These calculated values have been blurred a little, so none is exact

Q: What does approximate hybrid DFT (HSE06) give for a defect pair of a lithium substitutional on gallium and an iron substitutional on gallium (LiGa–FeGa) in alpha-GaN?
A: The transition level above valence band (-1/-2) is 1.06 eV.